Values estimated by a neural network for known or invented materials

rubidium dysprosium double sulfate in #9; ML-DFT (r2SCAN) (remark: without LO-TO splitting); top zone-centre optical mode: 1259 cm^-1
Sr3BeO4 in #62; ML-DFT (r2SCAN) (remark: without LO-TO splitting); top zone-centre optical mode: 849 cm^-1
LiCdSnNbO6 in #7; ML-hybrid DFT (HSE06) (remark: without LO-TO splitting); top zone-centre optical mode: 825 cm^-1
CsRbGd2S4 in P-6m2; ML-r2SCAN+rVV10 (remark: without LO-TO splitting); top zone-centre optical mode: 291 cm^-1
SrB4O7 in Fdd2; ML-DFT (r2SCAN) (remark: without LO-TO splitting); top zone-centre optical mode: 1325 cm^-1
Ba3In2P4 in C2/c; ML-DFT (r2SCAN) (remark: without LO-TO splitting); top zone-centre optical mode: 308 cm^-1
KTh2V3O12 in #15; ML-DFT (r2SCAN) (remark: without LO-TO splitting); top zone-centre optical mode: 940 cm^-1
Gd2(SO4)3 in #15; ML-DFT (r2SCAN) (remark: without LO-TO splitting); top zone-centre optical mode: 1271 cm^-1